Estimates, from a fitted model

# ML-estimated band gap [eV]; ML-estimated Young's modulus [GPa]
K₅Hg₂I₄Cl₅ = 3.24 14.3
ZnHg₃Te₀.₄Se₁.₆Cl₄ = 2.47 27.6
Zn₀.₀₈Mg₀.₉₂Al₂Te₄ = 2.56 42.7
H5Br1.9SnI1.1N2C = 2.05 13.9
ZnO0.9Se0.1 = 2.77 110
Cu₂ZnSn₀.₂₃Ge₀.₇₇Se₄ = 1.25 72
Na3InGeAs2S8 = 2.47 28.5
Cu₂SnAu₂S₄ (P-1, #2) = 1.19 52
NaNbMoO₆ = 3.29 91
Cs₂Sn₃(SbSe₅)₂ = 1.61 26.8
Te₀.₉₇V₀.₀₃O₂ = 2.85 56
NaIn₆C₁₀SN₁₉ = 3.43 58
OsSe₁.₆S₀.₄ (Pa-3, #205) = 1.35 259
ReH₆SnN₃O₄ = 3.13 39.3
BaLu2NiTe5 = 0.48 57
Tm₀.₈Cr₀.₂I₃ = 2.17 21.1
GdOI = 4.51 57
Ba₂InSbO₅ (Cmc2₁, #36) = 3.21 91
RbCeGeSe₄ (P2₁/m, #11) = 2.10 30.5
K₂NaTeBrCl₆ = 2.74 18.2
RuS₁.₅₅O₀.₄ (Pa-3, #205) = 1.39 315
K(GeTe₂)₂ = 1.01 20.8
Rb₁.₄Cu₁.₆PS₄ = 2.67 41.6
AlZnGaSe₄ = 2.93 68
Ag3AsSe4 = 0.93 31.6
Mg₃Ag₂GeTe₆ = 1.08 36.5
AsClS₄Sn₃ = 1.68 37.3
PbSe₀.₀₂S₀.₉₈ = 0.42 74
Sr₂NiOsO₆ (P2₁/c, #14) = 0.58 128
Nd₃W(BrO₂)₃ = 3.34 110
ZnInAsS = 1.47 76
MnCr(OTe3)2 = 0.58 46.0